1. ThPF (R-3m): ML-r2SCAN electronic permittivity by r2SCAN 9
2. InP–AlGaAs (Al content 50%) heterointerface on InP(001): ML-HSE06+SOC (remark: this method failed a lab check) electron barrier from the first layer into the second 0.4 eV
3. Na3AlP2 (Ibam), interstitial B: an ML model of the study of a defect (r2SCAN, against HSE06's band edges) (remark: further charges may be stable) defect's formation energy in mid-gap, under the growth that favours it 3.1 eV
4. Ce5Hf3O16 (R32): ML-HSE06 estimated band gap 3.4 eV
5. glassy B17In6Zr77: ML-r2SCAN (remark: a learned potential made the glass; the modulus is about 15% above a fully relaxed glass's) Young's modulus 83 GPa
6. TcBi6MoAu5 (C2/m): ML-r2SCAN+rVV10 formation energy 0.1 eV per atom
7. Zr(0001) on a LaAlO3(10−14) substrate: ML-r2SCAN+rVV10 (remark: this method failed a lab check) work of separation 2.1 J/m²
8. Ag(100)/cubic GaN(110) stack, coincidence cell 2: ML-r2SCAN+rVV10 with HSE06 band edges (remark: this method failed a lab check) electron barrier 1.0 eV
9. PuS2I2 (P-1): ML-r2SCAN+rVV10 formation energy -1.1 eV per atom
10. Sc6SeO12 (R-3), Se vacancy (V_Se), in the growth that favours it most: ML-r2SCAN with HSE06 band edges (remark: further charges may be stable) formation energy with Fermi level in mid gap 7.5 eV
11. a-Dy2Si2O7/4H-SiC insulator-semiconductor interface: ML-r2SCAN with hybrid band edges (remark: a learned potential made the glass; this method failed a lab check; 4f levels left out) electron barrier 1.6 eV
12. Zn2Pt3O8 (P4/mmm): ML-r2SCAN+U bulk modulus 165 GPa
13. Pr4NiGe3 (Pmm2): ML-PBEsol bulk modulus 71 GPa
14. MgSn2F9 (P-1): ML-r2SCANh static dielectric constant 8
15. (100) Sc4In3 surface (I-43d): ML-r2SCAN surface energy 1.2 J/m²
16. (0001) Hf5Sn3B surface (P63/mcm): ML-r2SCAN work function 3.5 eV
17. Sm2As4O9 (P-1): ML-r2SCAN, quasi-harmonic to first order mean linear thermal expansion at 300 K by r2SCAN 8 10⁻⁶/K
18. Se35Si10Te55 glass: an ML model of a learned potential density 4.8 g/cm³
19. a-ZrO2/BaTa interface, with 4.5 O/nm² at the interface: ML-r2SCAN (remark: a learned potential made the glass) unrelaxed work of separation 2.9 J/m²
20. (110) Mg3O2Se surface (I4/mmm), from the bulk band edges: ML-r2SCAN+U ionization energy 4.7 eV
21. NiGe/BeTe(001) interface: ML-r2SCAN interface energy 1.3 J/m²
22. (101) AgCu3I4 surface (I-42m): ML-r2SCAN+rVV10 ionization energy 5.1 eV
23. TiRu4In5 (P4/nmm), (001) surface: an ML model of the study of adsorption in HSE06 (starting from r2SCAN+rVV10's structures) adsorption energy of O by HSE06 0.8 eV
24. a-Al2O3/PtTa interface: ML-r2SCAN (remark: a learned potential made the glass; this method failed a lab check) effective work function 4.3 eV
25. Ta3Al2C(100)/InNbO4(110) stack: ML-r2SCAN+rVV10 with HSE06 band edges (remark: this method failed a lab check) electron barrier 0.8 eV
26. amorphous B51Cr26Ge15P8 oxide: ML-r2SCAN+rVV10 (remark: a learned potential made the glass) density 3.0 g/cm³
27. Hf12O23 (C2), O vacancy (V_O) diffusion, ion charge: -2, path: the easiest: ML-HSE06 on a learned potential's paths migration barrier 1.0 eV
28. Hf5Si3/Si(110) interface, with segregated Al: ML-r2SCAN with HSE06 band edges (remark: this method failed a lab check) electron barrier 0.4 eV
29. Al7GaP8 (F-43m), neutral Ga vacancy, Ga-rich: ML-r2SCAN+rVV10 formation energy 5.2 eV
30. Mg8Ga9Cu3SiSn3 (P3m1): ML-r2SCAN shear modulus 32 GPa
31. (110) Gd2TiAlFeCoSn surface (Cmmm): ML-r2SCAN work function 3.2 eV
32. MnBiAsO5 (Pm): ML-r2SCAN+U and HSE06 electronic permittivity 3.8